Surrogate-model predictions

Ga on Zn's site next to interstitial Ni in zinc-blende ZnSe (space group F-43m) was studied in estimated DFT-HSE06, where its binding energy (positive if they attract) (Ga_Zn(-1) + Ni_i(0) → Ga_Zn–Ni_i(-1)) equals 0.31 eV.
Within surrogate DFT-HSE06, a nickel interstitial defect paired with the aluminum vacancy (Niᵢ–V_Al) in wurtzite AlN (space group P6₃mc, hexagonal) is found to have a binding energy (positive if they attract) (v_Al(0) + Ni_i(+1) → v_Al–Ni_i(+1)) of 3.1 eV.
A vanadium interstitial defect paired with a chromium interstitial defect in diamond cubic Si was studied in estimated DFT-HSE06, where its binding energy (positive if they attract) (Cr_i(+1) + vanadium_i(0) → Cr_i–vanadium_i(+1)) equals 1.03 eV.
A titanium atom occupying an yttrium lattice site paired with a fluorine atom occupying an oxygen lattice site (TiY–FO) in C-type Y₂O₃ was studied in ML-estimated DFT-HSE06, where its binding energy (positive if they attract) (F_O(+1) + Ti_Y(0) → F_O–Ti_Y(+1)) equals 0.31 eV.
Within ML-estimated DFT-HSE06, a tin atom occupying an indium lattice site paired with a cadmium atom occupying an indium lattice site (SnIn–CdIn) in InGaZnO₄ (space group P2/m, monoclinic) (an ordered alloy) is found to have a binding energy (positive if they attract) (Cd_In(0) + Sn_In(+1) → Cd_In–Sn_In(+1)) of 0.06 eV.
The carbon vacancy paired with an indium atom occupying a carbon lattice site (VC–InC) in 4H-SiC was studied in estimated DFT-HSE06, where its binding energy (positive if they attract) (In_C(0) + v_C(+2) → In_C–v_C(+2)) equals 2.23 eV.
Within ML-predicted DFT-HSE06, As on B's site next to Ga on B's site in BN (space group F-43m) is found to have a binding energy (positive if they attract) (As_B(-2) + Ga_B(0) → As_B–Ga_B(-2)) of 0.63 eV.
A potassium atom occupying a tin lattice site paired with a boron atom occupying a tin lattice site (KSn–BSn) in α-SnO was studied in ML-predicted DFT-HSE06, where its binding energy (positive if they attract) (B_Sn(+1) + K_Sn(-1) → B_Sn–K_Sn(0)) equals 0.87 eV.
An yttrium atom occupying a hafnium lattice site paired with a manganese atom occupying a hafnium lattice site (YHf–MnHf) in baddeleyite-type HfO₂ was studied in ML-DFT-HSE06, where its binding energy (positive if they attract) (Mn_Hf(-1) + Y_Hf(-1) → Mn_Hf–Y_Hf(-2)) equals -0.01 eV.
C on As's site next to interstitial Cu in zinc-blende GaAs (space group F-43m) was studied in estimated DFT-HSE06, where its binding energy (positive if they attract) (between neutral defects) equals 1.88 eV.
Within ML-DFT-HSE06, S on O's site next to Si on In's site in bixbyite In2O3 (space group Ia-3) is found to have a binding energy (positive if they attract) (S_O(0) + Si_In(+1) → S_O–Si_In(+1)) of 0.58 eV.
Within surrogate DFT-HSE06, a cobalt interstitial defect paired with a scandium atom occupying a zinc lattice site (Coᵢ–Sc_Zn) in ZnTe (space group F4̄3m, cubic) is found to have a binding energy (positive if they attract) (Fermi level at the valence band's top) of -0.16 eV.
Within surrogate DFT-HSE06, a tin atom occupying an aluminum lattice site paired with a silicon atom occupying an aluminum lattice site (SnAl–SiAl) in theta-Al₂O₃ is found to have a binding energy (positive if they attract) (between neutral defects) of 2.05 eV.
A tin atom occupying a calcium lattice site paired with a magnesium atom occupying a calcium lattice site (SnCa–MgCa) in fluorite CaF₂ was studied in ML-predicted DFT-HSE06, where its binding energy (positive if they attract) (Mg_Ca(0) + Sn_Ca(-2) → Mg_Ca–Sn_Ca(-2)) equals 0.38 eV.
A chlorine interstitial defect paired with a phosphorus atom occupying an oxygen lattice site (Clᵢ–P_O) in Cu₂O (space group Pn3̄m, cubic) was studied in ML-DFT-HSE06, where its binding energy (positive if they attract) (between neutral defects) equals 1.52 eV.
Within ML-DFT-HSE06, the zirconium vacancy paired with a gallium atom occupying a zirconium lattice site (VZr–GaZr) in monoclinic ZrO₂ is found to have a binding energy (positive if they attract) (Ga_Zr(0) + v_Zr(0) → Ga_Zr–v_Zr(0)) of 1.01 eV.